A fitted model's guesses for possibly hypothetical materials:

ML-r2SCAN meta-GGA run on Cd2IrGe (P63/mmc, No. 194) finished: interband imaginary permittivity ε″ at 1.25 eV = 13.0